This document contains no calculations or measurements, only machine-learned estimates of what each named method would give. Some random noise has been added.

The value we adopt for the ML-estimated HSE06 interstitial trapping energy (energy before capture minus energy after, neutral charge states throughout) of an interstitial Pd atom bound to the Sb3V cluster in silicon is 2.3 eV.
ML-estimated HSE06 puts the binding energy for a complex of Nb at a site normally held by Si and vanadium occupying one Ge site at nearest-neighbour separation in SiGe (remark: all defects neutral) at 1.0 eV.
Going by ML-estimated HSE06, the binding energy (separated minus paired, all defects neutral) for the nearest-neighbour configuration of F at a site normally held by Si and Te on a host lattice site in Si should be 2.1 eV.
In ML-estimated HSE06, the defect binding energy (pair and separate parts all uncharged, positive means bound) associated with a single Nb atom replacing Ge adjacent to the Fe_Ge substitutional defect in SiGe, ordered as zinc blende (the real alloy is random) is about 1.4 eV.
With the ML-estimated HSE06 functional, the defect-pair binding energy (all species neutral, positive for attraction) for a complex of Mn occupying one Ge site and Re substituting for Si at nearest-neighbour separation in SiGe, ordered as zinc blende (the real alloy is random) works out to 1.9 eV.
With the ML-estimated HSE06 functional, the pair stabilization energy (energy saved by combining two neutral defects into a neutral complex) for the Se-on-Ge substitution and W at an interstitial site side by side in SiGe works out to 0.7 eV.
If ML-estimated HSE06 is used for a single Cr interstitial and Nb on the Si sublattice on neighbouring sites in SiGe (F-43m), the resulting binding energy (cost of moving the two defects far apart, all species neutral) is about 1.7 eV.
Next is silicon with an interstitial Nb atom sitting right next to Mo occupying one Si site (remark: all defects neutral), where ML-estimated HSE06 puts the defect-pair binding energy at 2.25 eV.
In ML-estimated HSE06, the pair binding energy (neutral charge states, negative if unbound) associated with an interstitial Cl atom paired with the Y-on-Si substitution at nearest-neighbour distance in Si (Fd-3m) is about 2.41 eV.
